Mg3U2VS9 [P-3m1] / ML-DFT-HSE06 / predicted band gap: 1.19 eV
Rb2GaTi2BO8 [I-42d] / ML-G0W0 with spin-orbit coupling / predicted band gap: 6.93 eV
Na3LiPu2S6 [P-62m] / ML-DFT-HSE06 / predicted band gap: 1.49 eV
La2ScAs4 [Cmce] / ML-HSE06+D3 / predicted band gap: 0.00 eV
Sr2TeGeP [P21/m] / ML-DFT-HSE06 / predicted band gap: 0.00 eV
Ta6Tl7Bi7O36 [C2/m] / ML-DD-RSH-CAM / predicted band gap: 2.33 eV
strontium indate [P1] / ML-DD-RSH-CAM with r2SCAN's spin-orbit coupling / predicted band gap: 3.78 eV
C6H8O6U [Pna21] / ML-DD-RSH-CAM with spin-orbit coupling / predicted band gap: 6.81 eV